Caption: Sn<sub>4</sub>Mg<sub>10</sub>Si unit cell. ML-estimated thermal conductivity: 3.41 W/(m K). Caption: SmTaS4 unit cell. ML-estimated energy gap: 0.30 electron volts. Caption: Ho<sub>4</sub>S<sub>5</sub>O<sub>18</sub> unit cell. ML-estimated modulus of elasticity: 60 GPa. Caption: cubic PbMo<sub>3</sub> (Pm-3n) unit cell. ML-estimated lattice parameter a: 0.508 nm.